{"formula": "melt-quenched amorphous Ga0.43Al0.4Mg0.09Sc0.08O1.455", "xc": "an ML model of a learned potential", "mass per unit volume [g/cc]": 3.63}
{"formula": "amorphous Ga39Mg6Si5As50", "xc": "an ML model of a learned potential", "mass per unit volume [g/cc]": 4.58}
{"formula": "melt-quenched amorphous As47Po53", "xc": "an ML model of a learned potential", "mass per unit volume [g/cc]": 5.44}
{"formula": "amorphous Al68Mg16Si12Ti4 oxide", "xc": "an ML model of a learned potential", "mass per unit volume [g/cc]": 2.82}
{"formula": "melt-quenched amorphous Ge33Se60Si7", "xc": "an ML model of a learned potential", "mass per unit volume [g/cc]": 4.19}
{"formula": "melt-quenched amorphous La0.41Al0.28Si0.23Ta0.08O1.695", "xc": "an ML model of a learned potential", "mass per unit volume [g/cc]": 4.86}
{"formula": "melt-quenched amorphous Ge53Si12Te35", "xc": "an ML model of a learned potential", "mass per unit volume [g/cc]": 4.90}
{"formula": "melt-quenched amorphous Ga5Si20Te75", "xc": "an ML model of a learned potential", "mass per unit volume [g/cc]": 4.75}
{"formula": "amorphous Al37Mg27Si24Y12 oxide", "xc": "an ML model of a learned potential", "mass per unit volume [g/cc]": 3.09}
{"formula": "melt-quenched amorphous Y0.93Mg0.04Ti0.03O1.495", "xc": "an ML model of a learned potential", "mass per unit volume [g/cc]": 4.78}
{"formula": "amorphous Sc57Si26Ta13Mg4 oxide", "xc": "an ML model of a learned potential", "mass per unit volume [g/cc]": 4.09}
{"formula": "amorphous Si78Ta15Ti7 oxynitride with 30% N", "xc": "an ML model of a learned potential", "mass per unit volume [g/cc]": 3.44}